Neural-network predictions for possibly hypothetical materials:

SrMg<sub>15</sub>C<sub>8</sub> in F-43m / ML-r²SCAN / predicted band gap: 0.89 eV
Co(0001)/Co-terminated CoSi(111) (FeSi type) / ML-r2SCAN+rVV10 (remark: this method failed a lab check) / work of separation: 3.78 J/m²
CdSe(000-1) covered by WIr / ML-r²SCAN / interface energy: 1.41 J/m²
Ag<sub>3</sub>SbSe<sub>4</sub> in Pmn2<sub>1</sub>, (010) surface plane, from the bulk band edges / ML-r²SCAN / ionization potential: 5.47 eV